formula; symmetry; method; estimated E_gap [eV]
LiReO4 (lithium rhenate(VII)); I41/acd, tetragonal; ML-r²SCANh; 5.29
Mn4Al5Fe5Ir4; I41/amd, tetragonal; ML-r²SCAN; 0.00